Provenance: each value below was estimated by a machine-learned model emulating the named method, and none was calculated or measured. Some random noise has been added.

Evaluating the incremental interstitial binding energy for a single NV defect in diamond cubic silicon (Fd-3m, cubic) after capturing interstitial fluorine (remark: all defects neutral) with ML-DFT-HSE06 gives 3.1 eV.
The ML-DFT-r2SCAN data give the work of separation (relaxed, with the impurity staying on whichever surface gives the lower energy) for Ga(010) deposited over a sheet density of 4.9e14 carbon atoms per cm² on BeO(11-20) (remark: not checked against measurements) as 0.02 J/m2.
Estimated relaxed work of separation for Co(0001) bonded to WO3(001) with carbon at a dose of 1.0e15 cm^-2 in between (remark: this method failed a lab check: a work of adhesion's change between two substrates) (ML-r2SCAN+rVV10): 0.5 J/m2.
The value we adopt for the ML-DFT-r2SCAN interfacial work of separation of Mg(0001) deposited over fluorine at 0.78 monolayer coverage on TiB(210) (remark: not checked against measurements) is 1.3 J/m2.
Within the ML-DFT-HSE06 approximation, the pairing energy (isolated defects minus complex) for neutral pair from neutral constituents for the B-Bi pair (B_{Ge}–Bi_{Si}) in zincblende SiGe (F-43m, long-range-ordered alloy) takes the value 1.29 eV.
The ML-DFT-r2SCAN number for the interfacial dopant segregation energy of an interface between Mo3Si (A15) and Ge(100) containing a single cobalt interstitial (remark: an idealized interface) is about -2.5 eV.
ML-DFT-r2SCAN puts the solute segregation energy (energy with the dopant at its preferred interface site less that with it in the semiconductor) for one silver atom in an interstitial position placed at the Zr-on-Si(111) interface (remark: an idealized interface) at about -2.32 eV.
In the ML-DFT-r2SCAN description of the RuO2/Si(110) interface with an extra aluminum atom between lattice sites (remark: an idealized interface), the dopant segregation energy (best interface site relative to the semiconductor interior, negative if the interface is preferred) is -2.8 eV.
ML-DFT-HSE06 predicts the binding energy (positive if they attract) (between neutral defects) for a vacancy of Si next to interstitial Ru in zinc-blende SiGe (F-43m, an ordered alloy) to be 2.98 eV.
System: Mg(0001) bonded to W-terminated W2B(001) with an amount of sulfur equivalent to 0.45 ML in between (remark: not checked against measurements); functional: ML-DFT-r2SCAN; relaxed separation work (lower of the values for leaving the impurity on the film or on the substrate): about 1.2 J/m2.
Question: For an interface between WB and Si(100) containing phosphorus on the Si sublattice (remark: an idealized interface), what is the interface segregation energy in ML-DFT-r2SCAN? Answer: about -0.9 eV.
Method: ML-DFT-HSE06; property: pair binding energy (positive if bound) for neutral pair from neutral constituents; structure: the Nb<sub>i</sub>–Ta<sub>Ge</sub> complex in zincblende Si<sub>0.5</sub>Ge<sub>0.5</sub> (ordered mixed crystal); value: 1.75 eV.
For Zn on Si's site next to interstitial Ta in zinc-blende SiGe (F-43m, an ordered alloy), we find the ML-DFT-HSE06 binding energy (positive if they attract) (between neutral defects) to be 1.6 eV.
The short answer is that the ML-DFT-HSE06 Eb for neutral pair from neutral constituents (positive if bound) for the complex formed by Ca replacing In and B replacing In (Ca_In–B_In) in CuAu-I ordered InGaAs2 (an ordered alloy) is 0.38 eV.
ML-DFT-r2SCAN predicts the work of separation for Ir(001) on Y2O3(110) with 13.9 titanium atoms per square nanometre where the two meet (remark: not checked against measurements) to be about 2.28 J/m2.
With ML-DFT-r2SCAN, the relaxed interfacial work of separation for an interface holding fluorine impurities at 1.2e15 cm⁻² between Na(110) and Ru-terminated RuSi(111) (remark: not checked against measurements) is about 0.9 J/m2.
The ML-DFT-r2SCAN prediction for the relaxed interfacial work of separation of the interface between Mo(110) and CoSi(110) containing 0.83 ML of hydrogen (remark: not checked against measurements) is about 1.7 J/m2.
